| crystal | space group | theory | mean linear CTE at 300 K [10⁻⁶/K] |
|---|---|---|---|
| ZrSn3O8 | #71 | ML-DFT-r2SCAN | 3.3 |